Estimated by a model fitted to DFT

BaSe (100) covered by PdHg (101) by ML-r2SCAN+rVV10 (remark: this method failed a lab check: work of separation) -> work of separation 0.72 J/m²
R-3m KHoS2(10-14) on I-42d CuGaTe2(110) by ML-r2SCAN+rVV10 -> work of separation 0.48 J/m²
Ba3Nb2O8 (01-12) covered by MgB7 (010) by ML-r2SCAN+rVV10 -> work of separation 1.77 J/m²
Cmcm CaTi2O4(001) on Pm-3m TiRe(100) by ML-r2SCAN+rVV10 -> work of separation 2.85 J/m²